Machine-learning estimates for materials that may not exist (not first-principles results)

With ML-r2SCAN meta-GGA, we obtain for AgIn₃La₂Rh₄ in P4̄m2, #115 an ω_p of 3.20 eV.

With ML-r2SCAN meta-GGA, we obtain for Au₂NpSi₂ in I4/mmm, #139 a G-modulus of 51 GPa.

With ML-r2SCAN meta-GGA, we obtain for Li₆Mn₂N₂OS in P1̄, #2 a predicted energy gap of 0.84 eV.

With ML-r2SCAN with HSE06 band edges, we obtain for N substituting for Se (N_{Se}) in CuSe₂Y in C2/m, #12 (in the growth regime where the defect forms most readily) (remark: further charges may be stable) a formation energy with the Fermi level at midgap of 2.01 eV.